Output of a DFT surrogate (not first-principles results).

We ran ML-HSE on the (100) surface of TlYThTe4 in P2/m (from the bulk band edges) and found that its IP is 4.66 eV.
When the (010) surface of CaAgF3 in Pnma (from the bulk band edges) is calculated with ML-r²SCAN, the IP is 6.41 eV.
When the (11-20) surface of BeAlPSe in R3m (from the bulk band edges) is calculated with ML-HSE, the IP is 6.17 eV.
We ran ML-r²SCAN+rVV10 on the (011) surface of Ga2Ge2TeSe2S in P-1 (from the bulk band edges) and found that its IP is 5.16 eV.
When the (101) surface of CaHfN2 in I41/amd (from the bulk band edges) is calculated with ML-r²SCAN, the IP is 2.77 eV.
When the (101) surface of HClO3 in P212121 (from the bulk band edges) is calculated with ML-r²SCAN+rVV10, the IP is 8.68 eV.
We ran ML-r²SCAN on the (111) surface of CaSi(VO4)2 in C2/m (from the bulk band edges) and found that its IP is 8.07 eV.
When the (100) surface of CdAu2SnSe4 in C2/c (from the bulk band edges) is calculated with ML-HSE, the IP is 5.88 eV.
We ran ML-r²SCAN on the (001) surface of K5LiNp2TlFeF18 in P-1 (from the bulk band edges) and found that its IP is 4.35 eV.
When the (111) surface of Tl3TiOF5 in P1 (from the bulk band edges) is calculated with ML-r²SCAN, the IP is 6.25 eV.
When the (100) surface of Zn16Si7CO40 in Cm (from the bulk band edges) is calculated with ML-r²SCAN, the IP is 6.70 eV.
When the (041) surface of BaY8Se14 in Pbam (from the bulk band edges) is calculated with ML-r²SCAN, the IP is 5.10 eV.